# Approximate values from a learned model for materials that may not exist

We ran ML-r2SCAN meta-GGA on tetragonal Ca1 Mg6 O8 Zn1 (space group P4/mmm) and found that its bulk modulus K is 160 GPa.
When orthorhombic F2 In1 O1 Rb1 (space group Pnma) is calculated with ML-r2SCAN+rVV10, the bulk modulus K is 72 GPa.
We ran ML-r2SCAN+rVV10 on monoclinic H1 O2 Sc1 (space group P21/m) and found that its bulk modulus K is 112 GPa.
We ran ML-r2SCAN meta-GGA on orthorhombic Be1 Fe1 Ni2 Ru2 V2 (space group Pmmm) and found that its bulk modulus K is 222 GPa.
We ran ML-r2SCAN meta-GGA on La6CoPd2 (space group P21/c) and found that its bulk modulus K is 36.6 GPa.
We ran ML-r2SCAN+rVV10 on tetragonal Ga2 O1 Y4 (space group I4/mmm) and found that its bulk modulus K is 77 GPa.
We ran ML-r2SCAN+rVV10 on C14H10N4O6 (space group Pnma) and found that its bulk modulus K is 16.7 GPa.
We ran ML-r2SCAN meta-GGA on monoclinic In14 S15 Te8 (space group P21) and found that its bulk modulus K is 17.8 GPa.
When tetragonal I1 Mg12 S10 Sb1 (space group P-42m) is calculated with ML-r2SCAN+rVV10, the bulk modulus K is 51.1 GPa.
We ran ML-r2SCAN meta-GGA on orthorhombic Fe4 Ti3 V1 (space group Pmmm) and found that its bulk modulus K is 117 GPa.
We ran ML-r2SCAN+rVV10 on Sr2YSbTe6 (space group P21/c) and found that its bulk modulus K is 39.0 GPa.
We ran ML-r2SCAN meta-GGA on Tl2SnSe3 (space group Cmcm) and found that its bulk modulus K is 19.7 GPa.
We ran ML-r2SCAN+rVV10 on tetragonal As4 Ba2 Be1 Zn3 (space group P42/mcm) and found that its bulk modulus K is 60 GPa.
When orthorhombic Cu3 Nb1 (space group Pmmn) is calculated with ML-r2SCAN meta-GGA, the bulk modulus K is 179 GPa.
We ran ML-r2SCAN meta-GGA on orthorhombic Cu1 O2 Ra1 (space group Cmcm) and found that its bulk modulus K is 79 GPa.
When orthorhombic N10 U1 W2 Zr3 (space group Cmce) is calculated with ML-r2SCAN meta-GGA, the bulk modulus K is 196 GPa.
We ran ML-r2SCAN meta-GGA on monoclinic Ce2 Mo1 O15 Ti1 W2 (space group C2/c) and found that its bulk modulus K is 76 GPa.
When orthorhombic Cu1 O7 Ta2 Zn1 (space group Pca21) is calculated with ML-r2SCAN+U, the bulk modulus K is 172 GPa.
When Ba2Na2SeHF2 (space group P4mm) is calculated with ML-r2SCAN meta-GGA, the bulk modulus K is 35.6 GPa.
When Ag3Cd2Ga3S8 (space group P-4) is calculated with ML-r2SCAN meta-GGA, the bulk modulus K is 65 GPa.
We ran ML-r2SCAN meta-GGA on rhombohedral Ca2 Cu3 Pd3 Sb3 Se11 (space group R3) and found that its bulk modulus K is 49.4 GPa.
When Mg8Zn8Cu3Ag9 (space group C2/m) is calculated with ML-r2SCAN meta-GGA, the bulk modulus K is 83 GPa.
We ran ML-r2SCAN meta-GGA on Sr8Ca5Mg35Si24 (space group Cccm) and found that its bulk modulus K is 54 GPa.
When monoclinic Dy2 O12 V5 (space group P2/c) is calculated with ML-r2SCAN+U, the bulk modulus K is 174 GPa.